Q: What does ML-r2SCAN give for F9HgMg2Rb3 (space group C2, No. 5)?
A: The hole effective mass m_p* is 7.3 m₀.

Task: estimate the ML-r2SCAN result for HgAuS3 (space group P21/c).
Answer: hole effective mass m_p* 0.94 m₀

Task: estimate the ML-r²SCAN+rVV10 result for C4H11BBrF4N (space group P21/m).
Answer: hole effective mass m_p* 7.2 m₀

Q: What does ML-r2SCAN give for AlGaN6U2 (space group R-3m, No. 166)?
A: The hole effective mass m_p* is 1.30 m₀.

Q: What does ML-r²SCAN+rVV10 give for HgH10C6O2 (space group Pmmn, No. 59)?
A: The hole effective mass m_p* is 1.78 m₀.

Q: What does ML-r²SCAN+rVV10 give for BiCaCl6Na (space group P-31c, No. 163)?
A: The hole effective mass m_p* is 5.8 m₀.

Task: estimate the ML-r2SCAN result for Ba2CaO6W (space group R-3, No. 148).
Answer: hole effective mass m_p* 3.3 m₀

Q: What does ML-r²SCAN+rVV10 give for C8H9Co3O (space group P-1, No. 2)?
A: The hole effective mass m_p* is 12.1 m₀.

Task: estimate the ML-r2SCAN result for H2O4SiZn (space group C2, No. 5).
Answer: hole effective mass m_p* 5.6 m₀

Q: What does ML-r²SCAN+rVV10, without spin-orbit coupling, averaged at 300 K give for Sr3SeS2 (space group P-3m1)?
A: The mean hole effective mass m_h* is 0.90 m₀.

Task: estimate the ML-r²SCAN+rVV10 result for KLaZnTe3 (space group Cmcm).
Answer: hole effective mass m_p* 0.71 m₀

Q: What does ML-r2SCAN give for Cu2SiO5 (space group P21/c)?
A: The hole effective mass m_p* is 5.1 m₀.

Task: estimate the ML-r²SCAN+rVV10 result for SSnSrTe (space group R-3m, No. 166).
Answer: hole effective mass m_p* 0.67 m₀

Task: estimate the ML-r2SCAN result for Ga2In3S5 (space group P21212, No. 18).
Answer: hole effective mass m_p* 1.27 m₀

Q: What does ML-r²SCAN+U give for CrO6TiZr (space group P42nm, No. 102)?
A: The hole effective mass m_p* is 2.43 m₀.

Task: estimate the ML-r²SCAN+rVV10 result for CdHg3LaPS8 (space group P21/m, No. 11).
Answer: hole effective mass m_p* 1.36 m₀

Task: estimate the ML-r²SCAN+rVV10 result for Br8CdCs3Na3 (space group Pm, No. 6).
Answer: hole effective mass m_p* 4.0 m₀

Task: estimate the ML-r²SCAN+U result for O6PbV2Y (space group Pc, No. 7).
Answer: hole effective mass m_p* 4.6 m₀

Task: estimate the ML-r2SCAN result for BaLaNbO6V (space group C2/m, No. 12).
Answer: hole effective mass m_p* 4.3 m₀

Task: estimate the ML-r2SCAN result for Ba6YbPa3SiBi9As2 (space group P1).
Answer: hole effective mass m_p* 5.9 m₀

Task: estimate the ML model of a calculation of effective masses (r²SCAN on HSE06's structure, without spin-orbit coupling) result for Be3GeO4 (space group Pmn21, No. 31).
Answer: mean hole effective mass m_h* 1.15 m₀

Q: What does ML-r²SCAN+rVV10 give for Be3Cs2SnTe8Zn2 (space group P-1, No. 2)?
A: The hole effective mass m_p* is 0.69 m₀.

Q: What does ML-r²SCAN+U give for Cu8MoO32V7 (space group P1, No. 1)?
A: The hole effective mass m_p* is 6.0 m₀.

Task: estimate the ML-r2SCAN result for Na3Nd(ScO3)2 (space group P21/c).
Answer: hole effective mass m_p* 2.47 m₀

Q: What does ML-r2SCAN give for NiS5Sr2Th (space group Cmc21, No. 36)?
A: The hole effective mass m_p* is 2.68 m₀.

Q: What does ML-r²SCAN+rVV10 give for Br5K2LiPb (space group Cmc21, No. 36)?
A: The hole effective mass m_p* is 1.89 m₀.

Q: What does ML-r²SCAN+rVV10 give for (MgH4)2CO3·H2O (space group Pnma, No. 62)?
A: The hole effective mass m_p* is 7.2 m₀.

Q: What does ML-r²SCAN+U give for Ce2AcUO8 (space group Pmmm)?
A: The hole effective mass m_p* is 10.3 m₀.

Task: estimate the ML-r²SCAN, averaged at 300 K, over all directions result for La2O4Zn (space group Pnma, No. 62).
Answer: mean hole effective mass m_h* 3.07 m₀

Q: What does ML-r²SCAN+U give for CoFe3O12PY2 (space group P21, No. 4)?
A: The hole effective mass m_p* is 6.8 m₀.

Task: estimate the ML-r²SCAN, averaged at 300 K, over all directions result for Sr3GeO5 (space group I4/mcm).
Answer: mean hole effective mass m_h* 1.62 m₀

Q: What does ML-r²SCAN+rVV10 give for SnTe2 (space group Fdd2, No. 43)?
A: The hole effective mass m_p* is 1.56 m₀.